Surrogate-model predictions

compound; space group; case; theory; remark; result
alpha-SnO; -; carbon–tungsten defect pair (C_O–W_Sn); ML-predicted HSE; shallow levels aren't counted; transition level ε(0/+) measured from the VBM 0.59 eV
baddeleyite-type HfO₂; -; nitrogen–potassium defect pair (N_O–Kᵢ); estimated HSE; shallow levels aren't counted; transition level ε(0/2+) measured from the VBM 1.51 eV
low quartz (SiO₂); -; carbon–scandium defect pair (C_Si–Sc_Si); ML-HSE; shallow levels aren't counted; transition level ε(0/+) measured from the VBM 0.69 eV
corundum (Al₂O₃); -; iron–vacancy defect pair (Fe_Al–V_Al); ML-HSE; shallow levels aren't counted; transition level ε(-/0) measured from the VBM 1.28 eV
wurtzite AlN; P63mc; Se on N's site next to interstitial Co; estimated HSE; shallow levels aren't counted; transition level ε(+/2+) measured from the VBM 3.79 eV
HfSiO₄; I4₁/amd, #141; fluorine–lanthanum defect pair (F_O–La_Si); ML-estimated HSE; shallow levels aren't counted; transition level ε(0/+) measured from the VBM 1.11 eV
2H-MoS2; P63/mmc; C on S's site next to Mg on Mo's site; ML-predicted HSE; shallow levels aren't counted; transition level ε(-/0) measured from the VBM 0.67 eV
monoclinic ZrO₂; -; manganese–nickel defect pair (Mnᵢ–Niᵢ); estimated HSE; shallow levels aren't counted; transition level ε(2-/-) measured from the VBM 5.18 eV
zinc-blende SiGe; -; fluorine–potassium defect pair (Fᵢ–Kᵢ), ordered alloy; ML-HSE; shallow levels aren't counted; transition level ε(0/2+) measured from the VBM 0.07 eV
GaN; -; lithium–selenium defect pair (Li_Ga–Se_N); estimated HSE; shallow levels aren't counted; transition level ε(-/0) measured from the VBM 0.85 eV
2H-WS2; P63/mmc; Hf on W's site next to interstitial Na; estimated HSE; shallow levels aren't counted; transition level ε(-/0) measured from the VBM 0.15 eV
HfZrO₄; Pc, #7; aluminum–lithium defect pair (Al_Hf–Li_Zr), ordered alloy; surrogate HSE; shallow levels aren't counted; transition level ε(2-/-) measured from the VBM 1.45 eV
rutile TiO2; P42/mnm; Si on Ti's site next to W on Ti's site; estimated HSE; shallow levels aren't counted; transition level ε(+/2+) measured from the VBM 2.76 eV
C; Fd-3m; Sn on C's site next to interstitial Ni; surrogate HSE; shallow levels aren't counted; transition level ε(-/0) measured from the VBM 4.18 eV
bixbyite In₂O₃; Ia3̄, #206; vacancy–chromium defect pair (V_In–Crᵢ); estimated HSE; shallow levels aren't counted; transition level ε(-/0) measured from the VBM 2.07 eV
BN; F4̄3m, #216; carbon–niobium defect pair (C_B–Nb_B); ML-estimated HSE; shallow levels aren't counted; transition level ε(+/2+) measured from the VBM 2.87 eV
hexagonal GeO₂; -; zinc–nickel defect pair (Zn_Ge–Niᵢ); ML-estimated HSE; shallow levels aren't counted; transition level ε(2-/-) measured from the VBM 4.64 eV
monoclinic Ga₂O₃; -; barium–hydrogen defect pair (Ba_Ga–Hᵢ); ML-HSE; shallow levels aren't counted; transition level ε(0/+) measured from the VBM 0.95 eV
wurtzite ZnO; P63mc; Br on O's site next to Cu on Zn's site; ML-estimated HSE; shallow levels aren't counted; transition level ε(0/+) measured from the VBM 2.15 eV
rutile SnO₂; -; beryllium–phosphorus defect pair (Be_Sn–P_O); ML-estimated HSE; shallow levels aren't counted; transition level ε(-/+) measured from the VBM 2.64 eV
Cu2O; Pn-3m; S on O's site next to Sr on Cu's site; surrogate HSE; shallow levels aren't counted; transition level ε(-/+) measured from the VBM 1.81 eV
hexagonal La₂O₃; -; chlorine–copper defect pair (Clᵢ–Cuᵢ); surrogate HSE; shallow levels aren't counted; transition level ε(2-/0) measured from the VBM 4.65 eV
MgO; -; silver–zinc defect pair (Ag_Mg–Zn_Mg); estimated HSE; shallow levels aren't counted; transition level ε(0/+) measured from the VBM 0.99 eV
4H-SiC; -; titanium–iron defect pair (Ti_Si–Feᵢ); ML-predicted HSE; shallow levels aren't counted; transition level ε(0/+) measured from the VBM 1.96 eV